Formula, Symmetry, Theory, Remark, Result
amorphous Nb0.63Al0.37O2.13, -, ML-r2SCAN+rVV10, a learned potential made the glass, mass density (ρ) 4.0 g/cm³
YZrP2(10-14), R-3m, an ML model of the study of adsorption in HSE06 (starting from r2SCAN's structures), -, F adsorption energy (HSE06) -1.3 eV